amorphous B37C6N57 (at.%, density 1.925 g/cm³) / ML-r2SCAN+rVV10 (remark: a learned potential made the glass) / E 128 GPa
tetragonal beryllium ferrite (space group I4_1/a), (001) surface / ML-r2SCAN / valence band maximum below the vacuum level 5.87 eV
amorphous Zr65Ag19S16 (at.%) / ML-r2SCAN+rVV10 (remark: a learned potential made the glass) / energy of formation -0.48 eV/atom
tetragonal lanthanum hafnium telluride LaHf2Te3 (space group P4_2/n), Te–La antisite pair, charge: 0 / ML-r2SCAN / formation energy of a pair of neighbouring anti-site defects 3.74 eV